Estimates for ideal, clean interfaces

Pm-3m Sr3BiN(110) on Pca21 ZrO2(110); ML-estimated r²SCAN+rVV10; separation work: 1.58 J/m²
BaMoO4(112) [I41/a] on a SrZnF4(001) [I41/a] substrate; ML-estimated r²SCAN+rVV10; separation work: 0.83 J/m²
PtSi(101) [Pnma] on a Co2FeAl(111) [Fm-3m] substrate; ML-estimated r²SCAN+rVV10; separation work: 4.47 J/m²
Pt2Ge3(201) [Pnma] on a NbSe3(001) [P21/m] substrate; ML-estimated r²SCAN+rVV10; separation work: 0.93 J/m²
DyH2(111) [Fm-3m] on a Ba3V2O8(0001) [R-3m] substrate; ML-estimated r²SCAN+rVV10 (remark: this method failed a lab check: work of separation); separation work: 0.41 J/m²
TiC(100) [Fm-3m] on a Ca3SnO(100) [Pm-3m] substrate; ML-estimated r²SCAN+rVV10 (remark: this method failed a lab check: work of separation); separation work: 1 J/m²
Mg(10-10) [P63/mmc] on a ZnSiO3(100) [C2/c] substrate; ML-estimated r²SCAN+rVV10 (remark: this method failed a lab check: work of separation); separation work: 2.31 J/m²
CoSi2(111) [Fm-3m] on a HoS(100) [Fm-3m] substrate; ML-estimated r²SCAN+rVV10; separation work: 1.7 J/m²
CuAu(001) [P4/mmm] on a Cs2O(10-14) [R-3m] substrate; ML-estimated r²SCAN+rVV10 (remark: this method failed a lab check: work of separation); separation work: 0.65 J/m²
Al(110) [Fm-3m] on a LaSeF(10-12) [P63/mmc] substrate; ML-estimated r²SCAN+rVV10 (remark: this method failed a lab check: work of separation); separation work: 0.96 J/m²
GeTe(110) [Fm-3m] on a MgTe2O5(110) [Pbcn] substrate; ML-estimated r²SCAN+rVV10; separation work: 0.4 J/m²
I41md NbAs(001) on I4/mmm Sr4As2O(001); ML-estimated r²SCAN+rVV10 (remark: this method failed a lab check: work of separation); separation work: 1.57 J/m²